Properties predicted by machine learning for known or invented materials

When amorphous Si–Sb–Te–Se (24 at.% Si, 12 at.% Sb, 26 at.% Te and 38 at.% Se) is calculated with an ML model of a learned potential, the dens. is 4.1 g/cc. When B4Fe11Sm3 [#191] is calculated with ML-r2SCAN, the enthalpy of formation is -0.2 eV/atom. When amorphous hafnium niobium oxide (Nb/(Hf+Nb) = 0.4) is calculated with ML-r²SCAN+rVV10 (remark: a learned potential made the glass), the dens. is 7.2 g/cc. We ran ML-r2SCAN on Be6O8Si [#31] and found that its optical dielectric constant calculated with r2SCAN is 2.9. When Ag8Ge4Pb3S14Te [#14] is calculated with ML-r2SCAN, the effective mass of electrons is 0.7 m₀. We ran ML-r2SCAN on Au6BaY2 [#191] and found that its estimated energy band gap is 0.0 eV. We ran ML-r2SCAN on Sn2S(SeO3)4 [P21/c] and found that its estimated energy band gap is 3.7 eV. When In0.125Ga0.875As0.6875P0.3125/In0.125Ga0.875As on AlAs0.875Sb0.125(001) is calculated with ML-HSE06+SOC (remark: this method failed a lab check), the hole barrier from In0.125Ga0.875As0.6875P0.3125 into In0.125Ga0.875As is -0.1 eV.